Crystal, Space group, Method, Remark, Highest-frequency Γ mode without LO–TO splitting [cm⁻¹]
AgCoCrF6, C2/c, ML-r2SCAN+U, without LO-TO splitting, 555
La4Y2Cu6O15, Cc, ML-r2SCAN meta-GGA, without LO-TO splitting, 635
Nb2Pt2AlSb, I-42d, ML-r2SCAN meta-GGA, without LO-TO splitting, 327
Cs4La3BiS8, R-3m, ML-r2SCAN+rVV10, without LO-TO splitting, 262
Ag2Al2SeS3, P-1, ML-r2SCAN meta-GGA, without LO-TO splitting, 457
Rb2(H6TeS6)(SeS4), C2/c, ML-r2SCAN meta-GGA, without LO-TO splitting, 2370
MgZnO2, P-6m2, ML-r2SCAN meta-GGA, without LO-TO splitting, 587
LaAgTeS, P6322, ML-r2SCAN+rVV10, without LO-TO splitting, 268
Fr2NaInCl6, Fm-3m, ML-r2SCAN+rVV10, without LO-TO splitting, 284
Ba2ZrTeO6, P-1, ML-r2SCAN meta-GGA, without LO-TO splitting, 752
wadeite (K2ZrSi3O9), -, ML-HSE06 hybrid DFT, without LO-TO splitting, 1171
CsRbTeSe, P3m1, ML-r2SCAN+rVV10, without LO-TO splitting, 195
BaLuAl3O7, C2/m, ML-r2SCAN meta-GGA, without LO-TO splitting, 927
Ba3BeTe4, P-43m, ML-r2SCAN+rVV10, without LO-TO splitting, 337
CuZn2AlO4, I-42m, ML-r2SCAN meta-GGA, without LO-TO splitting, 718
Zr6Th3N2, C2/m, ML-r2SCAN meta-GGA, without LO-TO splitting, 441
Ag3VS4, Pmn2_1, ML-r2SCAN meta-GGA, without LO-TO splitting, 440
SrMgSi2Ge2O10, Cmce, ML-PBEsol+U, without LO-TO splitting, 1020
BrClO5, P2_1/c, ML-r2SCAN+rVV10, without LO-TO splitting, 1161
CaZnSeS, P3m1, ML-r2SCAN meta-GGA, without LO-TO splitting, 311
cesium orthoarsenate, Pnma, ML-r2SCAN meta-GGA, without LO-TO splitting, 802
La3Au5SnO14, P-1, ML-r2SCANh, without LO-TO splitting, 697
Al2TiAs, I-42d, ML-r2SCAN+rVV10, without LO-TO splitting, 371
Cs4OF2, Cmmm, ML-r2SCAN+rVV10, without LO-TO splitting, 292